Provenance: each value below was estimated by a machine-learned model emulating the named method, and none was calculated or measured. Some random noise has been added.

Q: What is the estimated HSE06 incremental interstitial binding energy for a vacancy decorated with one Ga on adjacent substitutional sites in Si (Fd-3m) after capturing an extra vanadium atom between lattice sites (remark: all defects neutral)? A: 2.9 eV.
What does estimated HSE06 give for the neutral-interstitial binding energy of a dopant-vacancy complex of composition SbV in germanium after capturing a single Cu interstitial? about 3.29 eV.
Note on the Ge monovacancy as a nearest neighbour of N at a site normally held by Ge in SiGe (F-43m): pair binding energy (neutral charge states, negative if unbound) with estimated HSE06 is 2.5 eV.
System: interstitial Sc trapped by the vacancy-dopant cluster Mg4V in Si (Fd-3m); functional: estimated HSE06; neutral-interstitial binding energy: 2.3 eV.
According to estimated HSE06, the total binding energy for the As2Se2V complex in germanium (remark: all defects neutral) equals about 7.7 eV.
With the estimated HSE06 functional, the total binding energy (neutral cluster relative to all its separate neutral parts, positive if bound) for a vacancy with two P and two Sn on neighbouring lattice sites in Ge works out to 3.96 eV.
For the binding energy (cost of moving the two defects far apart, all species neutral) of a pair of adjacent defects in germanium comprising an extra Cu atom between lattice sites and the In_Ge substitutional defect, estimated HSE06 yields about 1.2 eV.
Estimated HSE06 binding energy (separated minus paired, all defects neutral) for the first-neighbour pair formed by interstitial O and the Co-on-Ge substitution in SiGe (F-43m): 0.51 eV.
Within estimated HSE06, the binding energy (separated minus paired, all defects neutral) for the nearest-neighbour configuration of C occupying one Si site and an extra Ni atom between lattice sites in SiGe, ordered as zinc blende (the real alloy is random) comes to 0.6 eV.
Q: What is the estimated HSE06 binding energy (drop in energy from two distant neutral defects to one neutral pair) for the Hf_i defect in the first coordination shell of the As_Ge substitutional defect in SiGe (F-43m)? A: 0.27 eV.
Estimated defect-pair binding energy (all species neutral, positive for attraction) for the first-neighbour pair formed by Cd substituting for Si and Zr at a site normally held by Ge in SiGe (estimated HSE06): about 1.0 eV.
Note that the estimated HSE06 trapping energy (energy released when the neutral cluster binds one more neutral interstitial) for the Ti interstitial attached to a single Ga3V defect in silicon is about 2.1 eV.
Next is the Hf_i defect next to substitutional Br on the Si site in SiGe (F-43m), where estimated HSE06 puts the neutral complex binding energy at 2.33 eV.
With estimated HSE06, the defect-defect binding energy for one Au atom in an interstitial position and a single Mn interstitial on neighbouring sites in SiGe (F-43m) (remark: all defects neutral) is 0.7 eV.
The value we adopt for the estimated HSE06 neutral complex binding energy of the first-neighbour pair formed by the Ti_Ge substitutional defect and Te on a host lattice site in germanium is 1.6 eV.
Note on the complex formed when interstitial Zr joins a complex of one vacancy and one Te on adjoining lattice sites in silicon: sequential binding energy (energy with which the preformed neutral cluster holds one further neutral interstitial) with estimated HSE06 is 3.15 eV.
The estimated HSE06 value of the complex binding energy (sum of the two neutral formation energies minus that of the neutral pair) for the Au_Si substitutional defect and Pd at a site normally held by Ge in adjacent positions in the SiGe (F-43m) lattice is about 0.84 eV.
Question: For an extra B atom between lattice sites added to a vacancy with one Ge on neighbouring lattice sites in silicon, what is the incremental binding energy (separate cluster and interstitial minus the combined complex, all neutral) in estimated HSE06? Answer: about 7.13 eV.
